Machine-learning estimates, not calculations

Crystal & Functional & Remark & Work of separation [J/m²] \\
\hline
cubic PrH$_{2}$(111) on top of trigonal TiTe$_{2}$(0001) & ML-estimated r²SCAN+rVV10 & - & 1.28 \\
Pm-3n Nb3Te(110) on P63mc CdS(11-20) & ML-estimated r²SCAN+rVV10 & this method failed a lab check: work of separation & 2.36 \\
tetragonal BaNb$_{7}$O$_{9}$(001) on top of cubic Co(111) & ML-estimated r²SCAN+rVV10 & - & 1.65 \\
hexagonal Ti$_{2}$AlN(0001) on top of cubic Cr$_{3}$Si(100) & ML-estimated r²SCAN+rVV10 & - & 4.92 \\
Pd(001)/Na$_{2}$O(111) & ML-estimated r²SCAN+rVV10 & this method failed a lab check: a work of adhesion's change between two substrates & 0.75 \\
hexagonal PbI$_{2}$(0001) on top of cubic ScF$_{3}$(110) & ML-estimated r²SCAN+rVV10 & - & 0.17 \\
I4/mmm In(101) on Fm-3m K2Te(111) & ML-estimated r²SCAN+rVV10 & this method failed a lab check: work of separation & 0.33 \\
trigonal Pr$_{2}$O$_{3}$(0001) on top of cubic C(111) & ML-estimated r²SCAN+rVV10 & - & 2.23 \\
hexagonal Ru(10$\bar{1}$1) on top of cubic LiTl(110) & ML-estimated r²SCAN+rVV10 & - & 2.84 \\
rhombohedral SnSb$_{2}$Te$_{4}$(0001) on top of orthorhombic MgB$_{4}$(100) & ML-estimated r²SCAN+rVV10 & - & 0.52 \\
trigonal CaMg$_{2}$Sb$_{2}$(0001) on top of hexagonal BeO(0001)B & ML-estimated r²SCAN+rVV10 & - & 1.13 \\
Cu(001) on TaB(101) (CrB structure) & ML-estimated r²SCAN+rVV10 & this method has passed no lab check, and failed one on pairs that react & 3.65 \\
cubic Nb$_{3}$Sn(111) on top of orthorhombic Ag$_{3}$AsS$_{4}$(010) & ML-estimated r²SCAN+rVV10 & this method failed a lab check: work of separation & 3.19 \\
cubic RuAl(100) on top of cubic ScRh$_{3}$(110) & ML-estimated r²SCAN+rVV10 & - & 4.62 \\
cubic CuBr(110) on top of orthorhombic Na$_{2}$PtO$_{2}$(001) & ML-estimated r²SCAN+rVV10 & - & 0.4 \\
monoclinic Nb$_{2}$Se$_{3}$(10$\bar{1}$) on top of trigonal CdAs$_{2}$O$_{6}$(10$\bar{1}$0) & ML-estimated r²SCAN+rVV10 & this method failed a lab check: work of separation & 0.72 \\